Predictions of a model fitted to DFT.

When K8Al3GePt8 (P4/nmm) is calculated with ML-DFT-r2SCAN, the G-modulus is 12.7 GPa.